Estimated by a model fitted to DFT

formula  space group  system  functional  remark  result
alpha-Al2O3  R-3c, No. 167  Ta-on-Al substitution paired with a Mo-on-Al substitution  surrogate HSE06  shallow levels aren't counted  transition level ε(-2/-3) measured from the VBM 7.69 eV
zinc-blende InP  F-43m  F on P's site next to a vacancy of P  estimated HSE06  shallow levels aren't counted  transition level ε(+3/+2) measured from the VBM 0.47 eV
sinoite (Si2N2O)  -  interstitial C atom paired with a Ca-on-Si substitution  ML-estimated HSE06  shallow levels aren't counted  transition level ε(+2/+1) measured from the VBM 0.32 eV
InGaZnO4  P2/m, No. 10  P-on-O substitution paired with an As-on-Ga substitution, compositionally ordered alloy  ML-HSE06  shallow levels aren't counted  transition level ε(+3/+1) measured from the VBM 1.11 eV
monoclinic HfO2  P21/c  Ba on Hf's site next to interstitial O  estimated HSE06  shallow levels aren't counted  transition level ε(0/-2) measured from the VBM 1.88 eV
CaF2  Fm-3m  O on F's site next to interstitial Mn  surrogate HSE06  shallow levels aren't counted  transition level ε(-1/-2) measured from the VBM 8.78 eV
4H-SiC  P6_3mc, No. 186  Cd-on-C substitution paired with C on the Si site  ML-predicted HSE06  shallow levels aren't counted  transition level ε(+2/+1) measured from the VBM 0.27 eV
β-Ga2O3  -  interstitial Fe atom paired with a P-on-Ga substitution  ML-HSE06  shallow levels aren't counted  transition level ε(+1/0) measured from the VBM 3.83 eV
rhombohedral LaAlO3  R-3c  Ge on La's site next to Li on La's site  surrogate HSE06  shallow levels aren't counted  transition level ε(-1/-3) measured from the VBM 3.75 eV
ceria (CeO2)  Fm-3m, No. 225  O on the Ce site paired with a Ga-on-Ce substitution  ML-estimated HSE06  shallow levels aren't counted  transition level ε(+1/-1) measured from the VBM 1.54 eV
wurtzite AlN  P6_3mc, No. 186  interstitial vanadium atom paired with an interstitial Be atom  ML-HSE06  shallow levels aren't counted  transition level ε(+3/+2) measured from the VBM 2.78 eV
alpha-quartz SiO2  -  interstitial C atom paired with a Lu-on-Si substitution  ML-predicted HSE06  shallow levels aren't counted  transition level ε(+2/+1) measured from the VBM 0.08 eV
zircon-type HfSiO4  -  Ta-on-Hf substitution paired with a Se-on-O substitution  ML-HSE06  shallow levels aren't counted  transition level ε(+1/0) measured from the VBM 4.7 eV
α-GaN  -  interstitial C atom paired with a S-on-N substitution  ML-HSE06  shallow levels aren't counted  transition level ε(+1/0) measured from the VBM 2.24 eV
h-BN  P63/mmc  W on B's site next to interstitial F  estimated HSE06  shallow levels aren't counted  transition level ε(+1/0) measured from the VBM 2.74 eV
cubic Y2O3  Ia-3, No. 206  O self-interstitial paired with an interstitial Cl atom  surrogate HSE06  shallow levels aren't counted  transition level ε(+2/+1) measured from the VBM 0.62 eV